Please note that all values here are machine-learned estimates of the indicated method's results, not actual calculations or measurements. Some random noise has been added.

Within the ML-predicted HSE06 approximation, the E_b for neutral defects (energy released on pairing) for a molybdenum-on-silicon substitution adjacent to nickel in an interstitial position in 4H-silicon carbide takes the value 3.04 eV.
Method: ML-predicted HSE06; property: association energy (isolated defects minus complex) for neutral pair from neutral constituents; structure: Mn on B's site next to Na on B's site in BN (F-43m); value: 1.0 eV.
ML-predicted HSE06 binding energy (positive if they attract) (between neutral defects) for the (Mn_i–Ti_i) defect complex in cubic ZnS: 2.84 eV.
According to ML-predicted HSE06, the binding energy (positive means attraction) for neutral defects for Mg at the B position paired with P at the N position (Mg_B–P_N) in cubic boron nitride (BN) (F-43m) equals about 0.24 eV.
Our ML-predicted HSE06 estimate of the binding energy (positive if they attract) (between neutral defects) for a nearest-neighbor Co_Si–Coᵢ pair in ZrSiO₄ (I4₁/amd) is about 5.7 eV.
The ML-predicted HSE06 functional places the binding energy (positive if they attract) (between neutral defects) for the complex formed by a vacancy on the S sublattice and Te on the S site in tungstenite (WS₂) (P6₃/mmc) at 0.30 eV.
The association energy (isolated defects minus complex) for neutral defects that ML-predicted HSE06 assigns to a pair made of substitutional Si on the S site and substitutional Sn on the W site (Si_S–Sn_W) in 2H-tungsten(IV) sulfide (P63/mmc, hexagonal) is about 0.5 eV.
Based on ML-predicted HSE06, the E_bind for neutral defects (positive = bound) for a N–B defect pair (N_O–Bᵢ) in tetragonal SrTiO₃ (I4/mcm, no. 140) is estimated at 3.1 eV.
Note on the Moᵢ–Sn_C center in C (Fd3̄m): binding energy Eb (neutral defects, energy released on pairing) with ML-predicted HSE06 is about 0.90 eV.
The ML-predicted HSE06 number for the complex binding energy (neutral defects, energy released on pairing) of Al-site Na complexed with As-site O in zincblende AlAs is 3.3 eV.
Density functional theory with ML-predicted HSE06 puts the neutral-state binding energy for 1L-WS2 with an added niobium atom on top of the layer sitting right next to the Mg_W substitutional defect at about 2.56 eV.
If you need the binding energy (positive if they attract) (between neutral defects) for an iron interstitial neighboring a substitutional platinum impurity at the silicon site in zircon (ZrSiO4), ML-predicted HSE06 gives 5.8 eV.
When a tungsten interstitial adjacent to a tungsten interstitial (Wᵢ–Wᵢ) in quartz-type GeO₂ is treated with ML-predicted HSE06, the pair binding energy (isolated defects minus complex) for neutral defects is 1.2 eV.
For the lithium-carbon pair (Li<sub>i</sub>–C<sub>Cu</sub>) in cuprite (Cu<sub>2</sub>O), ML-predicted HSE06 gives the E<sub>bind</sub> (neutral defects, energy released on pairing) as 1.3 eV.
